Learned estimates of DFT results (not simulated directly)

tetragonal Mn₂CoGa (001) surface (space group P4/nmm, no. 129) / ML-r2SCAN / chlorine adsorption energy calculated with the r²SCAN functional -1.67 eV
hexagonal InN(0001)A/tetragonal BaTe₂(101) interface / ML-r2SCAN+rVV10 (remark: this method failed a lab check) / work of interfacial separation 1.59 J m⁻²
amorphous La₀.₅₈Ti₀.₂₂Si₀.₂O₁.₇₁ / an ML model of a learned potential / mass density ρ_m 5.21 g cm⁻³
orthorhombic Ca₂HfSe₄ (space group Pbam, no. 55) / ML-r2SCAN+rVV10 (remark: without LO-TO splitting) / ω_max(Γ) 252 cm^-1
orthorhombic HfO₂ (010) surface (space group Pbca, no. 61) / an ML model of the study of adsorption in HSE06+D4 (starting from r2SCAN's structures) / O adsorption energy (HSE06+D4) 2.48 eV
hexagonal SrHfTe₃ (10-14) surface (space group P6₃/mmc, no. 194) / ML-r2SCAN+rVV10 / surface energy σ 0.36 J m⁻²
trigonal TlSc₂S₃ (space group P-3m1, no. 164) / ML-r2SCAN / shear modulus of elasticity 32.1 GPa
rhombohedral Hf₁₂NpSi₂Bi₅ (space group R-3m, no. 166) / ML-r2SCAN / estimated bandgap energy 0.00 eV
BAM (MgAlB₁₄) / ML-HSE06 / estimated bandgap energy 0.13 eV
triclinic NaSrLiCaF₆ (space group P-1, no. 2) / ML-r2SCAN / estimated bandgap energy 7.71 eV
hexagonal Mn₂SnN (space group P6₃/mmc, no. 194), neutral nitrogen-site vacancy, N-rich chemical potentials / ML-r2SCAN / formation energy E_f 1.64 eV
monoclinic Tl₃Mg₂US₆ (space group C2/m, no. 12) / ML-r2SCAN / clamped-ion dielectric permittivity ε(∞) 7.22
trigonal Ru₇C (10-10) surface (space group P3m1, no. 156) / ML-RPBE / energy of adsorption of CO (GGA-RPBE) -1.93 eV
tetragonal YNi₄As₂ (001) surface (space group P4₂/mnm, no. 136) / ML-r2SCAN / work function φ 3.57 eV
pyrite-type PdSb₂(100)/cubic NaCl(100) interface / ML-r2SCAN+rVV10 (remark: this method failed a lab check) / work of interfacial separation 0.25 J m⁻²
interface of In₀.₂₅Al₀.₇₅N with In₀.₁₂₅Ga₀.₈₇₅N on a (10−10) GaN substrate / ML-HSE06 + SOC (remark: this method failed a lab check) / conduction-band edge of In₀.₁₂₅Ga₀.₈₇₅N above that of In₀.₂₅Al₀.₇₅N -0.37 eV